Crystal & Space group & Case & Functional & Remark & Result \\
\hline
Fe & Im-3m, cubic & isolated Ag solute atom & ML-DFT-r2SCAN & - & heat of solution from its element 1.99 eV \\
SrCuScS3 (strontium copper scandium sulfide) & Cmcm, orthorhombic & temp. 300 K & ML-DFT-r2SCAN & - & isotopically pure lattice thermal conductivity 2.92 W/(m K) \\
P63mc ZnO(10-10) on P21/c Sr2B2O5(001) & - & - & ML-r²SCAN+rVV10 & this method failed a lab check & work of separation 1.25 J/m² \\
Cr2BiAuF12 & P-4m2 & - & ML-r²SCAN and HSE06 & - & static dielectric constant 9.2 \\
glassy germanium-arsenic-tellurium (65 at.% Ge, 14 at.% As and 21 at.% Te) & - & - & ML-r²SCAN+D3 & a learned potential made the glass & formation energy 0.04 eV/atom \\
POF3 & Pa-3 & (100) surface & ML-DFT-r2SCAN & - & ionization potential 9.56 eV \\
LaInO3–KNbO3 heterointerface grown on PbZr0.25Sn0.75O3(001) & - & - & an ML model of a dielectric-dependent hybrid with spin–orbit coupling & this method failed a lab check & hole barrier from the first layer into the second -0.18 eV \\
Fr5AmO6 & C2/m & - & ML-DFT-HSE06 & - & predicted band gap 2.40 eV \\